Properties predicted by machine learning for known or invented materials

Task: estimate the ML-r2SCAN+U result for Cr3GeN2O11 [Pm] (remark: without LO-TO splitting).
Answer: highest Γ-point phonon frequency 1603 1/cm

Task: estimate the ML-r2SCAN result for SrInPd3Pt [R3m].
Answer: plasma frequency 3.96 eV

Q: What does ML-r2SCAN give for a GeSi2S6(1 0 0) slab [C2/c] (from the bulk band edges)?
A: The ionisation energy is 6.47 eV.

Q: What does ML-r2SCAN+U, with HSE06's ε∞ give for gadolinium orthogallate [R3c]?
A: The static dielectric constant κ is 21.9.